Surrogate-model predictions

[estimated HSE06] monoclinic HfO2, substitutional P on the Hf sublattice paired with Y at a Hf site (remark: shallow levels aren't counted): +1/0 ionization level above the VBM = 0.58 eV